Approximate values from a learned model for known or invented materials (not calculations):

crystal, space group, functional, vibrational free energy F_vib at T = 1000 K [meV per atom]
Cs2SiSe3, C2/m, ML-r2SCAN+rVV10, -516
AgBe2FeO4, I-42m, ML-DFT (r2SCAN), -171
KNb(TaO4)2, C2/c, ML-DFT (r2SCAN), -226
Lu5Zr18Si2O15, Ibam, ML-DFT (r2SCAN), -287
Ag3PS3, R3c, ML-r2SCAN+rVV10, -443
Ba2Nd2Ge4O13, C2/c, ML-DFT (r2SCAN), -245
Sr6AlRu2O12, C2/m, ML-DFT (r2SCAN), -258
SrAg2GeS4, P3221, ML-DFT (r2SCAN), -428
CdSn3Se4, R-3m, ML-r2SCAN+rVV10, -547
Ca4Mg8S3O9, I-42m, ML-DFT (r2SCAN), -223
Zn2Cu3O5, Cmmm, ML-DFT (r2SCAN), -259
NiZnAs, P4/nmm, ML-DFT (r2SCAN), -413
YScTe3, Pnn2, ML-r2SCAN+rVV10, -488
Mg10S3, R-3m, ML-r2SCAN+rVV10, -338
Be3VO4, P2/c, ML-r2SCAN+U, -81
CoHf2O5, Cmcm, ML-DFT (r2SCAN), -232
MgMnTe2, R3m, ML-r2SCAN+rVV10, -464
LiScO2 (lithium scandate), R-3m, ML-DFT (r2SCAN), -192
Li3V3Fe4Sb3O20, Pnma, ML-r2SCAN+U, -198
TaAl3Ir4, P4/mmm, ML-DFT (r2SCAN), -346
C10H12FeTa6O2PdS4, P-1, ML-r2SCAN+rVV10, -61
LiYP2O7, P21, ML-DFT (r2SCAN), -154
Ba3Al4In3As9, P1, ML-DFT (r2SCAN), -427
Sr2PdF6, Cmce, ML-DFT (r2SCAN), -321
dzharkenite (iron diselenide), -, ML-DFT (r2SCAN), -313
Ag3Co(AsO2)6, R-3, ML-r2SCAN+U, -284
ScNiAlO4, P21, ML-r2SCAN+U, -162
RbHTiOF4, P21, ML-DFT (r2SCAN), -254
MnTiS4, C2/m, ML-r2SCAN+rVV10, -303
Ba2GeO3, P-3, ML-DFT (r2SCAN), -363
ordered ErMnIn0.25Ga0.75F6, C2/m, ML-r2SCAN+U, -337
Y5In4Pd7W7, F-43m, ML-DFT (r2SCAN), -433